Rough figures, taken from calculations and perturbed at random

## 4H-SiC, F interstitial next to a F interstitial
approximate hybrid DFT (HSE06) results
binding energy (positive if they attract) (Fermi level at the conduction band's bottom): -0.21 eV

## HfZrO4 (Pc), F on O's site next to a vacancy of O, an ordered alloy
approximate hybrid DFT (HSE06) results
binding energy (positive if they attract) (F_O(+1) + v_O(+1) → F_O–v_O(+2)): -0.08 eV

## α-Al2O3, Si substitutional on Al next to a Ge substitutional on Al
approximate hybrid DFT (HSE06) results
binding energy (positive if they attract) (between neutral defects): 2.51 eV

## alpha-quartz SiO2 (P3221), missing O atom next to a Zr substitutional on Si
approximate hybrid DFT (HSE06) results
binding energy (positive if they attract) (Fermi level at the conduction band's bottom): 0.73 eV